Approximate values from a learned model for possibly hypothetical materials:

We ran ML-r²SCAN on a neutral C vacancy (VC) in hexagonal SnNb₄C₃ (space group No. 194) (at the C-rich extreme) and found that its E_f is 0.58 eV.

When a neutral S vacancy (VS) in orthorhombic Sc₂SbS (space group No. 62) (at the S-rich extreme) is calculated with ML-r²SCAN, the E_f is 4.85 eV.

When a neutral Cs vacancy (VCs) in monoclinic Cs₄AsS₅ (space group No. 12) (at the Cs-rich extreme) is calculated with ML-r²SCAN, the E_f is 3.56 eV.

When a neutral Mo vacancy (VMo) in hexagonal MoSeS (space group No. 187) (at the Mo-rich extreme) is calculated with ML-r2SCAN+rVV10, the E_f is 6.15 eV.

We ran ML-r²SCAN on a neutral Sn vacancy (VSn) in orthorhombic SnZrP (space group No. 62) (at the Sn-rich extreme) and found that its E_f is 0.68 eV.

We ran ML-r²SCAN on a neutral C vacancy (VC) in hexagonal Ru₄MgB₂C (space group No. 186) (at the C-rich extreme) and found that its E_f is 0.42 eV.

We ran ML-r²SCAN on a neutral La vacancy (VLa) in hexagonal La₂Ga₄Si₆Ag₃ (space group No. 176) (at the La-rich extreme) and found that its E_f is 3.89 eV.

When a neutral O vacancy (Vac(O)) in triclinic V₆TiLi₉Ge₂O₂₀ (space group No. 2) (at the O-rich extreme) is calculated with ML-r2SCAN+U, the E_f is 4.84 eV.

When a neutral O vacancy in YMo2O6 (space group P42/mnm) (O-rich) is calculated with ML-r²SCAN, the E_f is 4.95 eV.

We ran ML-r²SCAN on a neutral Si vacancy in Zr3SiC2 (space group P63/mmc) (Si-rich) and found that its E_f is 1.81 eV.

When a neutral In vacancy (VIn) in monoclinic In₄Rh₅Zn (space group No. 12) (at the In-rich extreme) is calculated with ML-r²SCAN, the E_f is 2.32 eV.

When a neutral S vacancy in CsSrInS3 (space group Cmcm) (S-rich) is calculated with ML-r²SCAN, the E_f is 2.37 eV.

When a neutral O vacancy (VO) in triclinic W₂Li₂O₇ (space group No. 2) (at the O-rich extreme) is calculated with ML-r2SCAN+rVV10, the E_f is 5.06 eV.

When a neutral N vacancy (VN) in monoclinic Ge₆Ni₃GaN₂ (space group No. 4) (at the N-rich extreme) is calculated with ML-r²SCAN, the E_f is 1.33 eV.

When a neutral N vacancy (VN) in orthorhombic GaSr₂PN₄ (space group No. 31) (at the N-rich extreme) is calculated with ML-r2SCANh, the E_f is 2.43 eV.

When a neutral Na vacancy in NaCd2GaSe2S2 (space group Cm) (Na-rich) is calculated with ML-r2SCAN+rVV10, the E_f is 2.95 eV.

We ran ML-r²SCAN on a neutral Al vacancy (VAl) in hexagonal Ag₂Co₂Al₃₃La (space group No. 191) (at the Al-rich extreme) and found that its E_f is 0.25 eV.

We ran ML-r2SCAN+rVV10 on a neutral Se vacancy (VSe) in tetragonal MgAg₂GeSe₄ (space group No. 82) (at the Se-rich extreme) and found that its E_f is 2.13 eV.

When a neutral Ca vacancy (VCa) in trigonal Ca₂F (space group No. 164) (at the Ca-rich extreme) is calculated with ML-r²SCAN, the E_f is 1.23 eV.

We ran ML-r²SCAN on a neutral P vacancy (VP) in tetragonal Ga₂NP (space group No. 122) (at the P-rich extreme) and found that its E_f is 3.55 eV.

When a neutral Mo vacancy (Vac(Mo)) in rhombohedral MoVZn₂LiO₈ (space group No. 146) (at the Mo-rich extreme) is calculated with ML-r²SCAN, the E_f is 12.02 eV.

We ran ML-r²SCAN on a neutral Se vacancy in Sc6Se3S4 (space group R3) (Se-rich) and found that its E_f is 4.27 eV.

When a neutral As vacancy in Hf2ZrAs (space group Cmcm) (As-rich) is calculated with ML-r²SCAN, the E_f is 4.62 eV.

When a neutral C vacancy (Vac(C)) in rhombohedral VHf₄C₅ (space group No. 166) (at the C-rich extreme) is calculated with ML-r²SCAN, the E_f is 0.31 eV.